The following values are all machine-learning estimates of the named functional's results, rather than calculations or measurements. Some random noise has been added.

[surrogate r2SCAN+rVV10] The relaxed interfacial work of separation for nickel monoaluminide (110) bonded to tantalum hemicarbide (01-11) with nitrogen at a dose of 1.1e15 cm^-2 in between (remark: this method has passed no lab check, and failed one on pairs that react) is 1.9 J m⁻².
Note on silver(001)/titanium nitride (001) with 1/2 ML of chlorine between film and substrate (remark: not checked against measurements): work of separation (relaxed separated slabs minus the joined interface, per unit area, with the impurity on its preferred side) with surrogate r2SCAN meta-GGA is about 0.5 J m⁻².
The entry for the copper(001)/Ti-ended titanium diboride (0001) junction incorporating 0.17 ML of carbon (remark: not checked against measurements) records the surrogate r2SCAN meta-GGA interfacial work of separation as 3.9 J m⁻².
Using surrogate r2SCAN meta-GGA, we find that the film-substrate work of separation (including relaxation, with the impurity remaining on the surface where it is more stable) for the iridium(111)/magnesium tungstate (010) stack with oxygen impurities at 1.2e15 cm⁻² between the layers (remark: not checked against measurements) is 0.0 J m⁻².
The surrogate r2SCAN meta-GGA result for the interfacial work of separation of the interface between antimony(0001) and tantalum hemicarbide (01-11) containing a sheet density of 1.1e15 zirconium atoms per cm² (remark: not checked against measurements) is 2.3 J m⁻².
As for copper(111) on dititanium nitride (111) with 9.3e14 boron atoms per square centimetre between them (remark: this method has passed no lab check, and failed one on pairs that react), the impurity-modified work of separation with surrogate r2SCAN+rVV10 comes out at 3.7 J m⁻².
Modelling the interface between thallium(0001) and potassium bromide (001) containing 8.6 boron atoms per square nanometre (remark: this method failed a lab check: a work of adhesion's change between two substrates) with surrogate r2SCAN+rVV10, one finds that the relaxed separation work is 0.25 J m⁻².
Based on surrogate r2SCAN+rVV10, the interfacial work of separation (both surfaces relaxed, impurity retained by the one that binds it more strongly) for niobium(110) deposited over 1.3e15 oxygen atoms per square centimetre on hafnium silicate (101) (remark: this method failed a lab check: a work of adhesion's change between two substrates) is estimated at 1.4 J m⁻².
Within the surrogate r2SCAN meta-GGA approximation, the impurity-modified work of separation for copper(111) deposited over oxygen at 1/2 monolayer coverage on corundum-structured alumina(11-20) (remark: not checked against measurements) takes the value 1.7 J m⁻².
Within surrogate r2SCAN meta-GGA, the work of separation (relaxed separated slabs minus the joined interface, per unit area, with the impurity on its preferred side) for a layer of nickel(001) on a substrate of ruthenium dioxide (110) with nitrogen at an areal density of 5.1 nm^-2 sandwiched between them (remark: not checked against measurements) comes to 1.47 J m⁻².
If you need the work of separation after relaxation for iron(110) bonded to Pt-ended PtCoO2(0001) with boron impurities at 1.2e15 cm⁻² in between (remark: this method has passed no lab check, and failed one on pairs that react), surrogate r2SCAN+rVV10 gives 5.73 J m⁻².
This section concerns tungsten carbide-structured tantalum nitride (10-10) coated with bismuth(0001), with 8.9 atoms/nm² of chlorine at the boundary (remark: not checked against measurements), whose interfacial work of separation in surrogate r2SCAN meta-GGA is 0.3 J m⁻².
The work of separation obtained with surrogate r2SCAN+rVV10 for the palladium(001)/baddeleyite-structured zirconia(-111) stack with oxygen impurities at 1.0e15 cm⁻² between the layers (remark: this method failed a lab check: a work of adhesion's change between two substrates) is 1.0 J m⁻².
What does surrogate r2SCAN+rVV10 give for the relaxed separation work (lower of the values for leaving the impurity on the film or on the substrate) of the CuPd(110)/yttrium orthovanadate (100) boundary decorated with fluorine impurities at 7.9e14 cm⁻² (remark: this method failed a lab check: a work of adhesion's change between two substrates)? 0.79 J m⁻².
In surrogate r2SCAN+rVV10, the interfacial work of separation (both surfaces relaxed, impurity retained by the one that binds it more strongly) associated with cerium(111) deposited over nitrogen at an areal density of 1.8 nm^-2 on zirconium carbide (001) (remark: this method has passed no lab check, and failed one on pairs that react) is 2.5 J m⁻².
Within surrogate r2SCAN meta-GGA, the relaxed work of separation for rhodium(111) deposited over a sheet density of 5.8e14 nitrogen atoms per cm² on α-silicon nitride-structured silicon nitride (0001) (remark: not checked against measurements) comes to 2.3 J m⁻².
